Rh3Bi4NiY4 in Pnma, #62
functional: ML-r2SCAN, quasi-harmonic to first order
average linear CTE at 300 K (r2SCAN): 12 ×10⁻⁶ K⁻¹

Hf2Ta3MnNi13 in P-4m2
functional: ML-r2SCAN, quasi-harmonic to first order
average linear CTE at 300 K (r2SCAN): 9 ×10⁻⁶ K⁻¹

La2PtSi in Amm2
functional: ML-r2SCAN, quasi-harmonic to first order
average linear CTE at 300 K (r2SCAN): 11 ×10⁻⁶ K⁻¹

SiBiOF5 in P1, #1
functional: ML-r2SCAN, quasi-harmonic to first order
average linear CTE at 300 K (r2SCAN): 20 ×10⁻⁶ K⁻¹

FePaC2 in P4/nmm, #129
functional: ML-r2SCAN, quasi-harmonic to first order
average linear CTE at 300 K (r2SCAN): 8 ×10⁻⁶ K⁻¹

Zn3Y in Pm-3m, #221
functional: ML-DFT (r2SCAN)
orientation-averaged linear expansion coefficient α(300 K): 19 ×10⁻⁶ K⁻¹

TlZr2C in R-3m, #166
functional: ML-r2SCAN, quasi-harmonic to first order
average linear CTE at 300 K (r2SCAN): 8 ×10⁻⁶ K⁻¹

BeIrZr in Pmma, #51
functional: ML-DFT (r2SCAN)
orientation-averaged linear expansion coefficient α(300 K): 8 ×10⁻⁶ K⁻¹

Nb3TaTb4C8 in P3, #143
functional: ML-r2SCAN, quasi-harmonic to first order
average linear CTE at 300 K (r2SCAN): 7 ×10⁻⁶ K⁻¹

TaTi7C8 in Fm-3m, #225
functional: ML-DFT (r2SCAN)
orientation-averaged linear expansion coefficient α(300 K): 6 ×10⁻⁶ K⁻¹

Pd9Co7 in I4/mmm, #139
functional: ML-DFT (r2SCAN)
orientation-averaged linear expansion coefficient α(300 K): 13 ×10⁻⁶ K⁻¹

SnNi2CoFeGe in I-43m, #217
functional: ML-DFT (r2SCAN)
orientation-averaged linear expansion coefficient α(300 K): 14 ×10⁻⁶ K⁻¹

UThLa2Se4 in C2, #5
functional: ML-r2SCAN+rVV10, quasi-harmonic to first order
average linear CTE at 300 K (r2SCAN): 10 ×10⁻⁶ K⁻¹

LaYZn11Rh11 in Pbcn
functional: ML-DFT (r2SCAN)
orientation-averaged linear expansion coefficient α(300 K): 11 ×10⁻⁶ K⁻¹

Nb3Ti7C7 in Fm-3m, #225
functional: ML-DFT (r2SCAN)
orientation-averaged linear expansion coefficient α(300 K): 5 ×10⁻⁶ K⁻¹

NbFeO4 in P2/c, #13
functional: ML-r2SCAN, quasi-harmonic to first order
average linear CTE at 300 K (r2SCAN): 6 ×10⁻⁶ K⁻¹

CaSi2O5 in C2, #5
functional: ML-DFT (r2SCAN)
orientation-averaged linear expansion coefficient α(300 K): 8 ×10⁻⁶ K⁻¹

Hf2Ni2Cu5 in C2/m
functional: ML-r2SCAN, quasi-harmonic to first order
average linear CTE at 300 K (r2SCAN): 11 ×10⁻⁶ K⁻¹

Au2SrF8 in I422, #97
functional: ML-r2SCAN, quasi-harmonic to first order
average linear CTE at 300 K (r2SCAN): 20 ×10⁻⁶ K⁻¹

TaCrB4 in P6/mmm
functional: ML-r2SCAN, quasi-harmonic to first order
average linear CTE at 300 K (r2SCAN): 6 ×10⁻⁶ K⁻¹

Sn7Sr2O16 in R-3, #148
functional: ML-r2SCAN, quasi-harmonic to first order
average linear CTE at 300 K (r2SCAN): 5 ×10⁻⁶ K⁻¹

NaCl-type HfO
functional: ML-r2SCAN, quasi-harmonic to first order
average linear CTE at 300 K (r2SCAN): 9 ×10⁻⁶ K⁻¹

Hf2NdN3 in Immm, #71
functional: ML-r2SCAN, quasi-harmonic to first order
average linear CTE at 300 K (r2SCAN): 7 ×10⁻⁶ K⁻¹

Be2Zn5HgO8 in P21/m
functional: ML-DFT (r2SCAN)
orientation-averaged linear expansion coefficient α(300 K): 5 ×10⁻⁶ K⁻¹

YbPbF4 in I41/amd, #141
functional: ML-r2SCAN, quasi-harmonic to first order
average linear CTE at 300 K (r2SCAN): 20 ×10⁻⁶ K⁻¹

ScGa11Al4P16 in P61
functional: ML-DFT (r2SCAN)
orientation-averaged linear expansion coefficient α(300 K): 5 ×10⁻⁶ K⁻¹

LiTi3N4 in C2/m
functional: ML-DFT (r2SCAN)
orientation-averaged linear expansion coefficient α(300 K): 10 ×10⁻⁶ K⁻¹

Tl2Lu in Cmmm, #65
functional: ML-r2SCAN, quasi-harmonic to first order
average linear CTE at 300 K (r2SCAN): 20 ×10⁻⁶ K⁻¹

FrUP2O8 in P-3m1, #164
functional: ML-r2SCAN, quasi-harmonic to first order
average linear CTE at 300 K (r2SCAN): 9 ×10⁻⁶ K⁻¹

TlLi2NaGeO4 in Ima2, #46
functional: ML-r2SCAN+rVV10, quasi-harmonic to first order
average linear CTE at 300 K (r2SCAN): 17 ×10⁻⁶ K⁻¹

Nb12InBGe4C6 in P-6
functional: ML-r2SCAN, quasi-harmonic to first order
average linear CTE at 300 K (r2SCAN): 7 ×10⁻⁶ K⁻¹

Sc3S4 in I-43d, #220
functional: ML-r2SCAN, quasi-harmonic to first order
average linear CTE at 300 K (r2SCAN): 18 ×10⁻⁶ K⁻¹